Estimated by a model fitted to DFT

We ran surrogate r2SCAN+rVV10 on C2/c Pd5B2(201) on I4/mmm Sr4As2O(101) (remark: this method failed a lab check: work of separation) and found that its ideal work of separation is 2.07 J/m2.

When AlB2-type YSi<sub>2</sub> (10-10)/rhombohedral Bi (0001) is calculated with surrogate r2SCAN+rVV10, the ideal work of separation is 0.59 J/m2.

We ran surrogate r2SCAN+rVV10 on the LiCl (110) (rock salt structure)/La (111) interface (remark: this method failed a lab check: a work of adhesion's change between two substrates) and found that its ideal work of separation is 0.63 J/m2.

When hexagonal ScTe (10-10)/rhombohedral Bi<sub>2</sub>Se<sub>3</sub> (0001) is calculated with surrogate r2SCAN+rVV10 (remark: this method failed a lab check: work of separation), the ideal work of separation is 0.29 J/m2.

When tetragonal VNi<sub>3</sub> (001)/fcc Ac (100) is calculated with surrogate r2SCAN+rVV10, the ideal work of separation is 2.87 J/m2.

We ran surrogate r2SCAN+rVV10 on Im-3 CoSb3(110) on P-4m2 HgCdTe2(100) [zincblende (110)] and found that its ideal work of separation is 0.92 J/m2.

When Cmcm CaAg(111) on Pnma TiB(001) is calculated with surrogate r2SCAN+rVV10, the ideal work of separation is 2.23 J/m2.

We ran surrogate r2SCAN+rVV10 on hexagonal Nb<sub>4</sub>AlC<sub>3</sub> (0001)/TiSi2-type RuAl<sub>2</sub> (001) (remark: this method failed a lab check: work of separation) and found that its ideal work of separation is 4.32 J/m2.

When face-centered cubic Ag (111)/trigonal Sm<sub>2</sub>O<sub>2</sub>S (01-11) is calculated with surrogate r2SCAN+rVV10 (remark: this method failed a lab check: work of separation), the ideal work of separation is 0.7 J/m2.

When cubic CoGa (110)/α-ZnAl<sub>2</sub>S<sub>4</sub> (100) is calculated with surrogate r2SCAN+rVV10 (remark: this method failed a lab check: work of separation), the ideal work of separation is 0.88 J/m2.

We ran surrogate r2SCAN+rVV10 on ZrSi2-type HfGe<sub>2</sub> (001)/tetragonal WSi<sub>2</sub> (001) and found that its ideal work of separation is 2.55 J/m2.

We ran surrogate r2SCAN+rVV10 on face-centered cubic Ni (100)/orthorhombic InVO<sub>4</sub> (011) (remark: this method failed a lab check: work of separation) and found that its ideal work of separation is 1.8 J/m2.

When P2/c GdTaO4(010) on Fm-3m CdF2(110) is calculated with surrogate r2SCAN+rVV10, the ideal work of separation is 1.15 J/m2.

We ran surrogate r2SCAN+rVV10 on Pm-3m AuZn(110) on C2/c Pd5B2(201) and found that its ideal work of separation is 2.77 J/m2.

We ran surrogate r2SCAN+rVV10 on P63/mmc Ti2InN(0001) on P4/mmm NbIr(100) and found that its ideal work of separation is 5.5 J/m2.

We ran surrogate r2SCAN+rVV10 on tetragonal BiOI (001)/orthorhombic Ta<sub>3</sub>N<sub>5</sub> (001) and found that its ideal work of separation is 0.39 J/m2.

When α-W (110)/hexagonal LaBr<sub>3</sub> (10-10) is calculated with surrogate r2SCAN+rVV10 (remark: this method failed a lab check: work of separation), the ideal work of separation is 0.56 J/m2.

When cubic Ir (100)/C15 NdMg<sub>2</sub> (100) is calculated with surrogate r2SCAN+rVV10, the ideal work of separation is 4.38 J/m2.

When orthorhombic Pd<sub>7</sub>Se<sub>4</sub> (100)/α-CdP<sub>2</sub> (100) is calculated with surrogate r2SCAN+rVV10 (remark: this method failed a lab check: work of separation), the ideal work of separation is 1.62 J/m2.

We ran surrogate r2SCAN+rVV10 on α-Ti<sub>3</sub>AlC<sub>2</sub> (0001)/hexagonal BN (0001) (remark: this method failed a lab check: work of separation) and found that its ideal work of separation is 1.16 J/m2.

When tetragonal MnAl (201)/δ-Ni<sub>2</sub>Si (101) is calculated with surrogate r2SCAN+rVV10, the ideal work of separation is 3.68 J/m2.

We ran surrogate r2SCAN+rVV10 on cubic V<sub>3</sub>Sb (110)/cubic Ge (111) (remark: this method failed a lab check: work of separation) and found that its ideal work of separation is 4.32 J/m2.

When F-43m AlSb(110) on P21/c As2Se3(010) is calculated with surrogate r2SCAN+rVV10, the ideal work of separation is 0.46 J/m2.

When tetragonal Sr<sub>4</sub>P<sub>2</sub>O (001)/cubic SrS (100) is calculated with surrogate r2SCAN+rVV10, the ideal work of separation is 0.51 J/m2.

We ran surrogate r2SCAN+rVV10 on Pnma ZrPtGe(101) on P-3m1 Ta2C(10-10) and found that its ideal work of separation is 4.34 J/m2.

We ran surrogate r2SCAN+rVV10 on cubic PbTiO<sub>3</sub> (110)/cubic Mg<sub>2</sub>Sn (110) and found that its ideal work of separation is 1.61 J/m2.

We ran surrogate r2SCAN+rVV10 on tetragonal MoO<sub>2</sub> (101)/body-centered tetragonal In (110) and found that its ideal work of separation is 1.14 J/m2.

We ran surrogate r2SCAN+rVV10 on hexagonal YCu<sub>5</sub> (10-10)/tetragonal RbN<sub>3</sub> (101) (remark: this method failed a lab check: work of separation) and found that its ideal work of separation is 0.76 J/m2.

We ran surrogate r2SCAN+rVV10 on cubic CdTe (111)A/rhombohedral Bi<sub>2</sub>Te<sub>3</sub> (0001) and found that its ideal work of separation is 0.34 J/m2.

When P-3m1 TiTe2(0001) on Fm-3m Co(111) is calculated with surrogate r2SCAN+rVV10, the ideal work of separation is 1.3 J/m2.

We ran surrogate r2SCAN+rVV10 on cubic InP (110)/trigonal SrMg<sub>2</sub>Bi<sub>2</sub> (0001) and found that its ideal work of separation is 0.84 J/m2.

When cubic LaSb (100)/scheelite-type CaZnF<sub>4</sub> (001) is calculated with surrogate r2SCAN+rVV10 (remark: this method failed a lab check: work of separation), the ideal work of separation is 0.85 J/m2.